Estimated by a model fitted to DFT

Task: estimate the surrogate r²SCAN+rVV10 result for the SrGa₄(103)/beryllium oxide (101̄0) interface (remark: this method failed a lab check: work of separation).
Answer: separation work 0.65 J m⁻²

Task: estimate the surrogate r²SCAN+rVV10 result for I4/mcm Co2B(110) on Pm-3m YZn(100).
Answer: separation work 4.33 J m⁻²

Task: estimate the surrogate r²SCAN+rVV10 result for the yttrium monosilicide (001)/SrMg(100) interface.
Answer: separation work 1.62 J m⁻²

Task: estimate the surrogate r²SCAN+rVV10 result for the cobalt distannide (110)/Ru₇B₃(112̄0) interface.
Answer: separation work 3.39 J m⁻²

Q: What does surrogate r²SCAN+rVV10 give for the indium monosulfide (101)/magnesium germanium arsenide (100) interface?
A: The separation work is 0.77 J m⁻².

Task: estimate the surrogate r²SCAN+rVV10 result for the tungsten mononitride (0001)/trinickel silicide (110) interface.
Answer: separation work 6.16 J m⁻²

Task: estimate the surrogate r²SCAN+rVV10 result for the silicon(111)/CaCd₂P₂(101̄1) interface.
Answer: separation work 1.26 J m⁻²

Q: What does surrogate r²SCAN+rVV10 give for Fm-3m CoSi2(110) on Pm-3m LaAlO3(110) (remark: this method failed a lab check: work of separation)?
A: The separation work is 1.81 J m⁻².

Q: What does surrogate r²SCAN+rVV10 give for P42/mnm MoO2(001) on Fd-3m LaNi2(100)?
A: The separation work is 2.7 J m⁻².

Q: What does surrogate r²SCAN+rVV10 give for P4/mbm Hf3Si2(100) on P-31m Ta2N(11-2-1)?
A: The separation work is 3.8 J m⁻².

Q: What does surrogate r²SCAN+rVV10 give for the hexagonal niobium nitride (101̄0)/gallium antimonide (111)A interface (remark: this method failed a lab check: work of separation)?
A: The separation work is 0.78 J m⁻².

Q: What does surrogate r²SCAN+rVV10 give for I4/mmm CaO2(001) on I41/a SrZnF4(001)?
A: The separation work is 0.75 J m⁻².

Task: estimate the surrogate r²SCAN+rVV10 result for the zirconium disilicide (001)/copper niobium sulfide (100) interface (remark: this method failed a lab check: work of separation).
Answer: separation work 1.27 J m⁻²

Task: estimate the surrogate r²SCAN+rVV10 result for the iron diselenide (101)/rubidium telluride (110) interface.
Answer: separation work 0.42 J m⁻²

Q: What does surrogate r²SCAN+rVV10 give for the scandium fluoride (110)/InGaAs₂(100) [zincblende (110)] interface?
A: The separation work is 0.68 J m⁻².

Task: estimate the surrogate r²SCAN+rVV10 result for the tungsten carbide (112̄0)/boron subphosphide (101̄1) interface (remark: this method failed a lab check: work of separation).
Answer: separation work 3.78 J m⁻²

Task: estimate the surrogate r²SCAN+rVV10 result for the Cu₃Sn(100)/IrGe(001) interface.
Answer: separation work 2.48 J m⁻²

Q: What does surrogate r²SCAN+rVV10 give for the lanthanum bismuthide (100)/cesium zirconium chloride (100) interface (remark: this method failed a lab check: work of separation)?
A: The separation work is 0.19 J m⁻².

Task: estimate the surrogate r²SCAN+rVV10 result for P63mc ZnO(11-20) on Pnma SrCaSn(001).
Answer: separation work 1.45 J m⁻²

Task: estimate the surrogate r²SCAN+rVV10 result for the tantalum monoboride (111)/Ta₅B₆(010) interface.
Answer: separation work 5.71 J m⁻²

Q: What does surrogate r²SCAN+rVV10 give for the Sr₂GeSe₄(100)/rubidium auride oxide (110) interface?
A: The separation work is 0.86 J m⁻².

Task: estimate the surrogate r²SCAN+rVV10 result for the germanium monosulfide (100)/tetragonal germanium dioxide (101) interface.
Answer: separation work 0.44 J m⁻²

Q: What does surrogate r²SCAN+rVV10 give for the interface between strontium(001) and lead(II) oxide (001) (remark: this method failed a lab check: a work of adhesion's change between two substrates)?
A: The ideal work of separation (W_sep) is 0.4 J m⁻².

Task: estimate the surrogate r²SCAN+rVV10 result for the Pd₃Te₂(110)/thallium indium disulfide (0001) interface (remark: this method failed a lab check: work of separation).
Answer: separation work 0.83 J m⁻²